Neural-network predictions:

When Cu2SeS (space group I-42d) is calculated with ML-DFT (r2SCAN) (remark: without LO-TO splitting), the highest phonon wavenumber at q = 0 (without LO–TO splitting) is 311 cm-1. We ran ML-r2SCAN+U on BaCd2CoO5 (space group Pbcn) (remark: without LO-TO splitting) and found that its highest phonon wavenumber at q = 0 (without LO–TO splitting) is 690 cm-1. We ran ML-r2SCAN+U on tetragonal As1 Ga1 O7 Sr3 (space group I4mm, tetragonal) (remark: without LO-TO splitting) and found that its highest phonon wavenumber at q = 0 (without LO–TO splitting) is 754 cm-1. We ran ML-r2SCAN+rVV10 on BiO(NO3) (space group Pcca) (remark: without LO-TO splitting) and found that its highest phonon wavenumber at q = 0 (without LO–TO splitting) is 1547 cm-1. We ran ML-DFT (r2SCAN) on trigonal Dy1 Lu1 O2 S1 (space group P3m1, trigonal) (remark: without LO-TO splitting) and found that its highest phonon wavenumber at q = 0 (without LO–TO splitting) is 499 cm-1. We ran ML-r2SCAN+D4 on monoclinic Ga2 O15 S2 Se6 (space group P2_1, monoclinic) (remark: without LO-TO splitting) and found that its highest phonon wavenumber at q = 0 (without LO–TO splitting) is 1131 cm-1. When orthorhombic Cu1 K2 P1 (space group Cmcm, orthorhombic) is calculated with ML-r2SCAN+rVV10 (remark: without LO-TO splitting), the highest phonon wavenumber at q = 0 (without LO–TO splitting) is 353 cm-1. When tetragonal Ba2 O1 Se1 (space group P4/nmm, tetragonal) is calculated with ML-r2SCAN+rVV10 (remark: without LO-TO splitting), the highest phonon wavenumber at q = 0 (without LO–TO splitting) is 376 cm-1. We ran ML-r2SCAN+U on K6Fe2O5 (space group P42/mnm) (remark: without LO-TO splitting) and found that its highest phonon wavenumber at q = 0 (without LO–TO splitting) is 650 cm-1. When orthorhombic Ca3 H12 O3 Sc4 (space group Cmc2_1, orthorhombic) is calculated with ML-DFT (r2SCAN) (remark: without LO-TO splitting), the highest phonon wavenumber at q = 0 (without LO–TO splitting) is 1521 cm-1. When Bi2TaO3(PO4) (space group Cm) is calculated with ML-r2SCAN+U (remark: without LO-TO splitting), the highest phonon wavenumber at q = 0 (without LO–TO splitting) is 1042 cm-1. We ran ML-DFT (r2SCAN) on MnAl (space group P4/mmm) (remark: without LO-TO splitting) and found that its highest phonon wavenumber at q = 0 (without LO–TO splitting) is 321 cm-1. When Bi4As4O11Se (space group P1) is calculated with ML-r2SCAN+D4 (remark: without LO-TO splitting), the highest phonon wavenumber at q = 0 (without LO–TO splitting) is 724 cm-1. When monoclinic Ho3 O44 P6 Sb3 Sr16 (space group Pm, monoclinic) is calculated with ML-DFT (r2SCAN) (remark: without LO-TO splitting), the highest phonon wavenumber at q = 0 (without LO–TO splitting) is 1059 cm-1. When monoclinic As1 O5 Sb1 (space group C2/c, monoclinic) is calculated with ML-DFT (r2SCAN) (remark: without LO-TO splitting), the highest phonon wavenumber at q = 0 (without LO–TO splitting) is 960 cm-1. We ran ML-r2SCAN+rVV10 on tetragonal Al1 Ga1 I6 (space group P4_12_12, tetragonal) (remark: without LO-TO splitting) and found that its highest phonon wavenumber at q = 0 (without LO–TO splitting) is 334 cm-1.